## Li6PbB4S10 [#2]
ML-hybrid DFT (HSE06) results
reflectance below the gap: 0.13

## LuTaO4 [#13]
ML-DFT (r2SCAN) results
reflectance below the gap: 0.13

## FrAsO2 [#57]
ML-hybrid DFT (HSE06) results
reflectance below the gap: 0.07

## CaSrCr2O8 [R-3]
ML-DFT (r2SCAN) results
reflectance below the gap: 0.09

## Rb3NaMnCl6 [#167]
ML-hybrid DFT (HSE06) results
reflectance below the gap: 0.053

## MnSn2S4 [#12]
ML-r2SCAN+rVV10 and PBEsol+U results
reflectance below the gap: 0.30

## Rb2HfSe4 [#12]
ML-hybrid DFT (HSE06) results
reflectance below the gap: 0.13

## BaYCuSe3 [#63]
ML-hybrid DFT (HSE06) results
reflectance below the gap: 0.19

## SnTiNi2Bi2 [#122]
ML-DFT (r2SCAN) results
reflectance below the gap: 0.47

## Sc3Ti4(PO4)6 [#2]
ML-r2SCAN+U and HSE06 results
reflectance below the gap: 0.08

## Sr(AsF6)2 [#1]
ML-hybrid DFT (HSE06) results
reflectance below the gap: 0.028

## K4ThScTlCl12 [#166]
ML-r2SCAN and r2SCAN+rVV10 results
reflectance below the gap: 0.062

## TbCrF6 [R-3]
ML-r2SCAN+U and HSE06 results
reflectance below the gap: 0.036

## Tl3ZrF7 [#164]
ML-r2SCAN and HSE06 results
reflectance below the gap: 0.07

## Cs2KC6N9 [#176]
ML-hybrid DFT (HSE06) results
reflectance below the gap: 0.050

## Zn5TeS4 [#12]
ML-DFT (r2SCAN) results
reflectance below the gap: 0.19